Properties predicted by machine learning for materials that may not exist (not calculations)

ML-r²SCAN predicts that hexagonal HfCo5NiPt3 (P6mm) has a predicted VBM–CBM gap of 0.00 eV.
ML-r²SCAN predicts that Ti4RhIn3 (P4/mmm) has a predicted VBM–CBM gap of 0.00 eV.
ML-r²SCAN+rVV10 gives trigonal Ti2PO4 (P-3) a predicted VBM–CBM gap of 0.00 eV.
ML-r²SCAN predicts that AcNi2As2 (I4/mmm) has a predicted VBM–CBM gap of 0.00 eV.